Estimates from a network trained on simulations for real and hypothetical materials.

Q: What does ML-r2SCAN+rVV10 give for glassy Al2O3-doped PbO (11.7 mol% Al2O3) (remark: a learned potential made the glass)?
A: The material density is 7.4 g cm⁻³.

Q: What does ML-r2SCAN+rVV10 give for glassy Al2O3-HfO2-Y2O3 (molar ratio 33.6:57.1:9.3) (remark: a learned potential made the glass)?
A: The material density is 6.4 g cm⁻³.

Task: estimate the ML-r2SCAN+rVV10 result for glassy Zr0.83La0.17O0.66N0.84 (remark: a learned potential made the glass).
Answer: material density 5.7 g cm⁻³

Q: What does ML-r2SCAN+rVV10 give for glassy Al2O3-Bi2O3-Ta2O5 (molar ratio 41:30:29) (remark: a learned potential made the glass)?
A: The material density is 6.7 g cm⁻³.

Task: estimate the ML-DFT-r2SCAN result for amorphous Fe69Co16P11Y4 (remark: a learned potential made the glass).
Answer: material density 7.3 g cm⁻³

Q: What does ML-r2SCAN+rVV10 give for glassy BaO-doped HfO2 (18 mol% BaO) (remark: a learned potential made the glass)?
A: The material density is 8.5 g cm⁻³.

Q: What does ML-r2SCAN+rVV10 give for glassy Nb2O5-Lu2O3-HfO2 (molar ratio 43:22.3:34.7) (remark: a learned potential made the glass)?
A: The material density is 6.6 g cm⁻³.

Q: What does ML-r2SCAN+rVV10 give for HfSrON glass (36.1 at.% Hf, 2.3 at.% Sr, 35.7 at.% O and 25.9 at.% N) (remark: a learned potential made the glass)?
A: The material density is 9.6 g cm⁻³.

Q: What does ML-DFT-r2SCAN give for melt-quenched amorphous Fe40Zr60 (remark: a learned potential made the glass)?
A: The material density is 6.9 g cm⁻³.

Q: What does ML-r2SCAN+rVV10 give for amorphous B65Si19Au16 oxide (remark: a learned potential made the glass)?
A: The material density is 3.1 g cm⁻³.

Q: What does ML-DFT-r2SCAN give for amorphous B77La18Co5 (remark: a learned potential made the glass)?
A: The material density is 5.7 g cm⁻³.

Q: What does ML-r2SCAN+rVV10 give for glassy SiO2-MgO-PbO-TiO2 (molar ratio 72:12:9:7) (remark: a learned potential made the glass)?
A: The material density is 3.0 g cm⁻³.